Estimated by a model fitted to DFT

film of Ru(0001) on BaWO$_4$(001) (scheelite structure) | ML-estimated r2SCAN+rVV10 (remark: this method failed a lab check: a work of adhesion's change between two substrates) | work of separation: 0.92 J/m²
film of Zr(0001) on MoB$_2$(01−12) (rhombohedral MoB$_2$ structure) | ML-estimated r2SCAN+rVV10 (remark: this method has passed no lab check, and failed one on pairs that react) | work of separation: 4.75 J/m²
PrMg(100) deposited on tetragonal MoO$_2$(100) | ML-estimated r2SCAN+rVV10 | work of separation: 3.29 J/m²
PbO(100) deposited on KAgO(101) | ML-estimated r2SCAN+rVV10 | work of separation: 0.41 J/m²
Fd-3m NdMg2(111) on Pm-3m YbIn(111) | ML-estimated r2SCAN+rVV10 | work of separation: 2 J/m²
CuTe(001) deposited on Ru$_5$Si$_3$(110) | ML-estimated r2SCAN+rVV10 | work of separation: 1.77 J/m²
film of Tl(0001) on Ta-terminated Ta$_2$B(001) (CuAl2 structure) | ML-estimated r2SCAN+rVV10 (remark: this method has passed no lab check, and failed one on pairs that react) | work of separation: 2.09 J/m²
Pt(100) deposited on Ta$_2$Ni(211) | ML-estimated r2SCAN+rVV10 | work of separation: 6.66 J/m²